Machine-learning estimates for materials that may not exist:

[ML-r2SCAN meta-GGA] Y6Sn6Ir6OsPt4 (P-62m): phonon-limited resistivity at 300 K = 55 μΩ cm
[ML-r2SCAN meta-GGA] MnCoNiIn (C2221): phonon-limited resistivity at 300 K = 10.2 μΩ cm
[ML-r2SCAN meta-GGA] Hf2BiC (P63/mmc): phonon-limited resistivity at 300 K = 19.9 μΩ cm
[ML-r2SCAN meta-GGA] Sc2SbBi2 (P63/m): phonon-limited resistivity at 300 K = 45.8 μΩ cm
[ML-r2SCAN meta-GGA] ScTiLaB6 (R3m): phonon-limited resistivity at 300 K = 14.1 μΩ cm
[ML-r2SCAN meta-GGA] ordered NpBa0.5Ca0.5Nb2O6 (Immm): phonon-limited resistivity at 300 K = 56 μΩ cm
[ML-DFT (PBEsol)] BaMg2Sn2 (I4/mmm): phonon-limited resistivity at 300 K = 56 μΩ cm
[ML-r2SCAN meta-GGA] VCu3 (Pmmn): phonon-limited resistivity at 300 K = 36.5 μΩ cm
[ML-DFT (PBEsol)] YTi2Ni9 (P4/mmm): phonon-limited resistivity at 300 K = 17.6 μΩ cm
[ML-r2SCAN meta-GGA] Pd2AgZn (P4/mmm): phonon-limited resistivity at 300 K = 3.34 μΩ cm
[ML-r2SCAN meta-GGA] Y3ZnO2 (Immm): phonon-limited resistivity at 300 K = 53 μΩ cm
[ML-DFT (PBEsol)] Co7P3 (R-3): phonon-limited resistivity at 300 K = 97 μΩ cm